Surrogate-model predictions

ML-predicted r2SCAN+rVV10 gives cubic TiN(100) deposited on tetragonal ThOSe(001) (remark: this method failed a lab check: work of separation) a work of separation of 0.9 J/m². ML-predicted r2SCAN+rVV10 gives P4/nmm BiOCl(001) on Pnma InSbS3(001) a work of separation of 0.2 J/m². ML-predicted r2SCAN+rVV10 predicts that hexagonal HfB$_2$(10$\bar{1}$1) deposited on B3 AlSb(110) (remark: this method failed a lab check: work of separation) has a work of separation of 1.8 J/m². ML-predicted r2SCAN+rVV10 gives Fm-3m TaN(100) on P63/mmc Zr2InN(0001) a work of separation of 3.1 J/m². ML-predicted r2SCAN+rVV10 predicts that ε-Ni$_3$N(0001) deposited on B2 TmTl(111) has a work of separation of 3.3 J/m². ML-predicted r2SCAN+rVV10 predicts that cubic Cu$_3$Au(100) deposited on Th3P4-type Th$_3$Sb$_4$(110) (remark: this method failed a lab check: work of separation) has a work of separation of 2.4 J/m². ML-predicted r2SCAN+rVV10 predicts that monoclinic TaSb$_2$(20$\bar{1}$) deposited on face-centered cubic Pd(111) has a work of separation of 2.9 J/m². ML-predicted r2SCAN+rVV10 gives rhombohedral Ti$_5$Al$_2$C$_3$(0001) deposited on orthorhombic V$_2$MoO$_8$(010) (remark: this method failed a lab check: work of separation) a work of separation of 4.9 J/m². ML-predicted r2SCAN+rVV10 predicts that P-3m1 Sc2C(0001) on Fd-3m MgAl2O4(100) (remark: this method failed a lab check: work of separation) has a work of separation of 2.9 J/m². ML-predicted r2SCAN+rVV10 gives Pa-3 RuSe2(100) on P4/nmm BaHCl(101) a work of separation of 1 J/m². ML-predicted r2SCAN+rVV10 gives cubic Ir$_3$Ge$_7$(110) deposited on chalcopyrite AgGaTe$_2$(110) (remark: this method failed a lab check: work of separation) a work of separation of 1.3 J/m². ML-predicted r2SCAN+rVV10 gives Fm-3m MgO(100) on P42/mnm MnO2(110) a work of separation of 1.2 J/m². ML-predicted r2SCAN+rVV10 gives B32 LiGa(111) deposited on NaCl-type InTe(111) a work of separation of 1.2 J/m². ML-predicted r2SCAN+rVV10 predicts that hexagonal PtSn(10$\bar{1}$0) deposited on monoclinic Pt$_3$Si(10$\bar{1}$) has a work of separation of 2.6 J/m². ML-predicted r2SCAN+rVV10 gives orthorhombic Cu$_3$Ge(001) deposited on face-centered cubic Al(100) a work of separation of 2.3 J/m². ML-predicted r2SCAN+rVV10 gives a Sc(0001)/YVO$_4$(110) (zircon type) stack (remark: this method failed a lab check: a work of adhesion's change between two substrates) a work of separation of 2.5 J/m². ML-predicted r2SCAN+rVV10 predicts that hexagonal WB$_2$(0001) deposited on cubic Fe$_3$O$_4$(111) has a work of separation of 3.6 J/m². ML-predicted r2SCAN+rVV10 gives monoclinic TiO(001) deposited on α-CaF$_2$(111) (remark: this method failed a lab check: work of separation) a work of separation of 1.1 J/m². ML-predicted r2SCAN+rVV10 predicts that trigonal SiTe$_2$(0001) deposited on orthorhombic GeF$_2$(101) (remark: this method failed a lab check: work of separation) has a work of separation of 0.2 J/m². ML-predicted r2SCAN+rVV10 gives C2/m In2Si2O7(010) on I4/mmm SrO2(001) a work of separation of 0.8 J/m². ML-predicted r2SCAN+rVV10 predicts that cubic Co$_2$MnSi(111) deposited on PuBr3-type DyCl$_3$(001) (remark: this method failed a lab check: work of separation) has a work of separation of 0.9 J/m². ML-predicted r2SCAN+rVV10 gives ilmenite-type CaSnO$_3$(10$\bar{1}$4) deposited on monoclinic LaTaO$_4$(100) a work of separation of 1.6 J/m². ML-predicted r2SCAN+rVV10 predicts that a Pt(001)/CeO$_2$(111) (fluorite type) stack (remark: this method failed a lab check: a work of adhesion's change between two substrates) has a work of separation of 1.5 J/m². ML-predicted r2SCAN+rVV10 gives tetragonal CuAl$_2$(211) deposited on tetragonal Hf$_5$Te$_4$(110) a work of separation of 1.5 J/m².